Estimates, from a fitted model

RT ML-estimated band gap of Cd0.8O0.2As2: 0.90 electron-volts